Learned estimates of DFT results for possibly hypothetical materials (not first-principles results).

Q: What does an ML model of the study of adsorption in HSE06+D4 (starting from r²SCAN's structures) give for a (112̄2) slab of hexagonal Sr-Ga-Sn compound SrGaSn (space group P6̄m2, No. 187)?
A: The CO adsorption energy (HSE06+D4) is -0.58 eV.

Q: What does an ML model of the study of adsorption in HSE06+D4 (starting from r²SCAN's structures) give for a (120) slab of monoclinic copper cobalt selenide CuCo₂Se₄ (space group C2/m, No. 12)?
A: The SH adsorption energy (HSE06+D4) is 0.08 eV.

Q: What does an ML model of the study of adsorption in HSE06 (starting from r²SCAN's structures) give for a (111) slab of tetragonal yttrium cobalt boride YCo₄B₄ (space group P4₂/n, No. 86)?
A: The HSE06-calculated hydrogen adsorption energy ΔE_H is -0.89 eV.

Task: estimate the ML model of the study of adsorption in HSE06+D4 (starting from r²SCAN's structures) result for a (101) slab of tetragonal Ni-Zn compound NiZn (space group P4/mmm, No. 123).
Answer: ΔE_ads of O (HSE06-D4) 0.50 eV

Q: What does ML-RPBE give for a (100) slab of orthorhombic Ba₂PN₃ (space group Cmc2₁, No. 36)?
A: The DFT-RPBE adsorption energy E_ads of H is 0.05 eV.

Q: What does ML-RPBE give for a (213) slab of tetragonal La-Au-Sn compound La₂Au₃Sn₆ (space group I4mm, No. 107)?
A: The CO adsorption energy using the revised PBE functional of Hammer, Hansen and Nørskov is -0.49 eV.

Q: What does ML-RPBE give for a (110) slab of tetragonal tungsten carbide WC₂ (space group I4/mcm, No. 140)?
A: The DFT-RPBE adsorption energy E_ads of N is -0.87 eV.

Task: estimate the ML model of the study of adsorption in HSE06+D4 (starting from r²SCAN's structures) result for the (110) surface of ZnIn2S4 (space group I-42m).
Answer: ΔE_ads of C (HSE06-D4) 4.62 eV

Task: estimate the ML-RPBE result for a (112̄0) slab of rhombohedral CdAlPS (space group R3m, No. 160).
Answer: DFT-RPBE adsorption energy E_ads of H 0.66 eV

Task: estimate the ML model of the study of adsorption in HSE06 (starting from r²SCAN's structures) result for a (100) slab of tetragonal zinc scandium gallium sulfide ZnScGaS₄ (space group I4̄, No. 82).
Answer: HSE06-calculated oxygen adsorption energy ΔE_O 1.40 eV

Task: estimate the ML model of the study of adsorption in HSE06+D4 (starting from r²SCAN's structures) result for the (100) surface of RbNbTeO6 (space group Ima2).
Answer: ΔE_ads of F (HSE06-D4) 0.24 eV

Task: estimate the ML-RPBE result for the (0001) surface of Bi4SiSe7 (space group P-3m1).
Answer: DFT-RPBE adsorption energy E_ads of H 0.76 eV

Q: What does ML-RPBE give for a (131) slab of orthorhombic Ti-Ni compound TiNi₅ (space group Cmmm, No. 65)?
A: The DFT-RPBE adsorption energy E_ads of H is -0.63 eV.

Q: What does ML-DFT (r2SCAN) give for a (202̄1) slab of trigonal Nb-Co-Sn compound Nb₂Co₃Sn (space group P3̄m1, No. 164)?
A: The H adsorption energy (r2SCAN) is -0.94 eV.

Q: What does an ML model of the study of adsorption in HSE06+D4 (starting from r²SCAN+rVV10's structures) give for the (111) surface of TaAl3 (space group Pm-3m)?
A: The CO adsorption energy (HSE06+D4) is -1.84 eV.

Task: estimate the ML-RPBE result for a (310) slab of monoclinic Pd-In-Bi compound Pd₆InBi₁₁ (space group C2, No. 5).
Answer: DFT-RPBE adsorption energy E_ads of N 1.60 eV

Q: What does ML-RPBE give for a (102) slab of tetragonal GeVO₄ (space group I4̄, No. 82)?
A: The DFT-RPBE adsorption energy E_ads of Cl is -0.71 eV.

Task: estimate the ML model of the study of adsorption in HSE06+D4 (starting from r²SCAN's structures) result for a (010) slab of orthorhombic calcium lithium tantalum oxide CaLiTaO₄ (space group Cmcm, No. 63).
Answer: H₂O adsorption energy (HSE06+D4) -0.95 eV

Task: estimate the ML model of the study of adsorption in HSE06+D4 (starting from r²SCAN's structures) result for the (101) surface of PtSO4 (space group I-4).
Answer: CO adsorption energy (HSE06+D4) -2.21 eV

Q: What does an ML model of the study of adsorption in HSE06+D4 (starting from r²SCAN's structures) give for a (0001) slab of trigonal strontium magnesium phosphide SrMg₂P₂ (space group P3̄m1, No. 164)?
A: The ΔE_ads of O (HSE06-D4) is 0.94 eV.

Task: estimate the ML-DFT (r2SCAN) result for the (110) surface of Y2C3 (space group C2/m).
Answer: S adsorption energy (r2SCAN) -2.81 eV

Q: What does ML-DFT (r2SCAN) give for the (10-14) surface of LiZrCoTaC2S2 (space group R-3m)?
A: The N adsorption energy (r2SCAN) is 0.13 eV.

Task: estimate the ML-DFT (r2SCAN) result for a (011̄2) slab of rhombohedral Zn₂GeO₃ (space group R3c, No. 161).
Answer: r2SCAN E_ad(H₂O) -0.92 eV

Q: What does ML-RPBE give for a (100) slab of orthorhombic CaMg₃Zr₄TiAg₂P₂ (space group Pmc2₁, No. 26)?
A: The DFT-RPBE adsorption energy E_ads of S is -3.07 eV.